Machine-learning estimates, not calculations

Formula	Theory	Remark	Work of separation [J/m²]
Pnma Ca2Sn (001) grown on Pnma YFeO3 (100)	surrogate r2SCAN+rVV10	-	2.04
P4/mmm FePd (001) grown on I4/mcm AgAuF4 (110)	surrogate r2SCAN+rVV10	this method failed a lab check: work of separation	3
Fm-3m TaN (100) grown on Fm-3m Co2MnGe (100)	surrogate r2SCAN+rVV10	-	3.43
R-3m PtCoO2 (0001) grown on P-62m SrP (10-10)	surrogate r2SCAN+rVV10	this method failed a lab check: work of separation	3.7
Fm-3m GeTe (100) grown on P-3m1 TiS2 (0001)	surrogate r2SCAN+rVV10	-	0.47
P6/mmm YCo5(10-10) on I4/mcm Hf2Si(211)	surrogate r2SCAN+rVV10	-	4.58
I4/mcm Ta2B (001) grown on P63/mmc NbSe2 (0001)	surrogate r2SCAN+rVV10	-	2.57
Pm-3m HfIr3 (100) grown on Pm-3m HoTl (110)	surrogate r2SCAN+rVV10	-	4.14
R-3m Bi (01-12) grown on R-3m Sr3P2O8 (0001)	surrogate r2SCAN+rVV10	this method failed a lab check: work of separation	0.28
I4/m Zr5Te4 (100) grown on P213 RhSi (110)	surrogate r2SCAN+rVV10	-	1.13
C2/m Pt3Si (11-1) grown on I4/mmm In (110)	surrogate r2SCAN+rVV10	-	2.43
P42/mnm TaO2 (110) grown on P63/mmc Ta2AlC (0001)	surrogate r2SCAN+rVV10	-	3.12
Cmcm ScGe (010) grown on R-3c Ni3C (10-14)	surrogate r2SCAN+rVV10	-	3.63
Pm-3m ScPt (110) grown on I-42d ZnSnP2 (110)	surrogate r2SCAN+rVV10	this method failed a lab check: work of separation	2.07
P63/mmc Tc (10-10) grown on P4/mbm V3B2 (100)	surrogate r2SCAN+rVV10	-	5.73
Pnma CaH2(001) on Fd-3m Ge(111)	surrogate r2SCAN+rVV10	-	1.19
TiN (001)/N-terminated antiperovskite-type Ti3AlN (001) interface	surrogate r2SCAN+rVV10	this method has passed no lab check, and failed one on pairs that react	2.65
P-6m2 LiPd (10-11) grown on Pnma P2O5 (100)	surrogate r2SCAN+rVV10	this method failed a lab check: work of separation	0.84
P63/mmc NbSe2 (0001) grown on Pnma SrRuO3 (010)	surrogate r2SCAN+rVV10	-	0.98
P-6m2 WN (10-10) grown on Im-3m Nb (110)	surrogate r2SCAN+rVV10	-	4.13
I41md NbAs (001) grown on I-42d SiO2 (001)	surrogate r2SCAN+rVV10	this method failed a lab check: work of separation	3.12
Im-3m Na (110) grown on Fd-3m LaPt2 (111)	surrogate r2SCAN+rVV10	-	1.24
F-43m AgI (100) grown on Pbcn AlTaO4 (010)	surrogate r2SCAN+rVV10	-	0.47
Imma BaAg2 (011) grown on P-1 Fe3Al2Si3 (001)	surrogate r2SCAN+rVV10	this method failed a lab check: work of separation	2.01